CuOs/a-ZrO2, with 7 interfacial O atoms per nm² by ML-r2SCAN (remark: a learned potential made the glass; this method failed a lab check) -> metal gate effective work function 5.18 eV
CaGeB7As (I-4), (100)-oriented surface, from the bulk band edges by ML-r2SCAN -> ionization energy 4.87 eV